Surrogate-model predictions

- cubic ScAl3 (111) on top of cubic K2S (111): ML-r2SCAN+rVV10 (remark: this method failed a lab check: work of separation) work of separation 0.37 J/m2
- tetragonal TiH2 (101) on top of tetragonal Mo5Ge3 (101): ML-r2SCAN+rVV10 work of separation 2.92 J/m2
- orthorhombic DyCl3 (021) on top of monoclinic HfSe3 (10-1): ML-r2SCAN+rVV10 work of separation 0.34 J/m2
- rhombohedral NaNO3 (0001) on top of rhombohedral InF3 (0001): ML-r2SCAN+rVV10 work of separation 0.4 J/m2
- orthorhombic Cu3Al (100) on top of hexagonal Hf (0001): ML-r2SCAN+rVV10 work of separation 3.84 J/m2
- I4/mcm Ta5Ge3(110) on Pm-3m YAg(110): ML-r2SCAN+rVV10 work of separation 3 J/m2
- Sn (100) on top of rock salt-structured SrO (001): ML-r2SCAN+rVV10 (remark: this method failed a lab check: a work of adhesion's change between two substrates) work of separation 0.67 J/m2
- Mo(110) on LiYF4(101) (scheelite structure): ML-r2SCAN+rVV10 (remark: this method failed a lab check: a work of adhesion's change between two substrates) work of separation 0.57 J/m2